Formula & Method & Remark & Electron barrier [eV] \\
\hline
cubic InSb (110) covered by cubic TiN (100) & ML-r²SCAN+rVV10 with HSE06 band edges & this method failed a lab check & -0.1 \\